Compound; Method; Estimated E_g(In0.1875Al0.8125As) [eV]
Zn0.1875Cd0.8125Se/In0.1875Al0.8125As on AlP0.375Sb0.625(001); ML-HSE06 + SOC; 1.8